Learned estimates of DFT results (not calculations):

Calculations on As2 In1 Se1 in P2_1/m with ML-r²SCAN+rVV10 yield a plasma frequency of 3.28 eV.